Surrogate-model predictions

surrogate HSE06 hybrid DFT predicts that the F_O–Na_Hf pair in ordered Hf0.5Zr0.5O2 [Pc, #7] (an ordered alloy) has a binding energy (positive if they attract) (F_O(+1) + Na_Hf(+1) → F_O–Na_Hf(+2)) of 0.47 eV.
ML-HSE06 hybrid DFT predicts that the C_N–Mg_Si pair in β-trisilicon tetranitride [P6_3/m, #176] has a binding energy (positive if they attract) (C_N(+1) + Mg_Si(0) → C_N–Mg_Si(+1)) of 1.97 eV.
ML-predicted HSE06 hybrid DFT predicts that the Cl_N–F_i pair in gallium mononitride has a binding energy (positive if they attract) (Fermi level at mid-gap) of 1.39 eV.
estimated HSE06 hybrid DFT gives the In_Ge–Te_Ge pair in germanium a binding energy (positive if they attract) (between neutral defects) of 1.63 eV.